Note: every value here is a machine-learned estimate of the named method's result; none was calculated or measured. Some random noise has been added.

Estimated binding energy (positive if they attract) (between neutral defects) for Pd on Si's site next to S on Si's site in zinc-blende SiGe (F-43m, an ordered alloy) (estimated HSE06 hybrid DFT): 1.80 eV.
Within the estimated HSE06 hybrid DFT approximation, the trapping energy (energy released when the neutral cluster binds one more neutral interstitial) for α-Ge containing the nickel interstitial attached to a monovacancy with one B substituted in its first shell takes the value about 3.63 eV.
Property: binding energy for neutral defects (positive means attraction); system: a vacancy of Ge next to interstitial Au in diamond-cubic Ge (Fd-3m); estimated HSE06 hybrid DFT value: 3.14 eV.
In the estimated HSE06 hybrid DFT description of an indium substitutional on germanium adjacent to an indium substitutional on germanium in zinc-blende SiGe (F-43m, ordered alloy phase), the pairing energy (neutral pair from neutral constituents, isolated defects minus complex) is 0.70 eV.
In the estimated HSE06 hybrid DFT description of the dopant-decorated vacancy S3V in germanium after capturing an extra nickel atom between lattice sites (remark: all defects neutral), the binding energy of the added interstitial is about 2.0 eV.
Estimated binding energy (> 0 is attractive) for neutral pair from neutral constituents for Mn on Ge's site next to Y on Si's site in zinc-blende SiGe (F-43m, an ordered alloy) (estimated HSE06 hybrid DFT): 1.73 eV.
The binding energy of the complex (neutral defects, energy released on pairing) obtained with estimated HSE06 hybrid DFT for N on Ge's site next to N on Ge's site in zinc-blende SiGe (F-43m, an ordered alloy) is 1.4 eV.
Our estimated HSE06 hybrid DFT estimate of the complex binding energy (neutral pair from neutral constituents, positive if bound) for a bromine atom occupying a silicon lattice site neighboring a sulfur interstitial defect in zinc-blende SiGe (F-43m, cubic, an ordered alloy) is 2.33 eV.
Going by estimated HSE06 hybrid DFT, the pair binding energy (neutral defects, positive if bound) for W on Ge's site next to interstitial Pd in zinc-blende SiGe (F-43m, an ordered alloy) should be 1.24 eV.
If estimated HSE06 hybrid DFT is used for elemental silicon (Si) containing the Fe_i defect attached to a complex of one vacancy and three Sb on adjoining lattice sites, the resulting interstitial trapping energy (energy before capture minus energy after, neutral charge states throughout) is 2.0 eV.
